Estimates, from a fitted model

Columns: ML-estimated volume per atom [Å³/atom]; ML-estimated thermal expansion coefficient α [10⁻⁶ K⁻¹]; ML-estimated melting point [kelvins]; ML-estimated bulk modulus [gigapascals]; ML-estimated formation energy [eV/atom]
EuMg: 33.9, 22.9, 978, 21, -0.15
NH₄Fe(NH₃)F₄: 8.38, 22.0, 504, 33, -1.26
Ce₃RuCl₃: 27.4, 18.1, 1270, 43, -1.76
As₂K₁₂CuI₄O₂: 33.7, 31.2, 888, 17, -1.21
Sr₂CuTe₀.₁₁W₀.₈₉O₆: 12.38, 10.7, 1930, 140, -2.49
OsBr₃ (osmium tribromide): 26.7, 25.2, 644, 19, -0.36
Ag₂H₆C₄O₄F: 10.41, 24.7, 461, 23, -0.58
Bi₉CuI₉: 38.0, 25.5, 591, 22, -0.30